Surrogate-model predictions

crystal & space group & system & functional & remark & transition level above valence band (0/-1) [eV] \\
\hline
monoclinic HfO$_2$ & P2$_1$/c & Mo–O complex (Mo$_\text{Hf}$–O$_\text{i}$) & ML-HSE06 & shallow levels aren't counted & 3.1 \\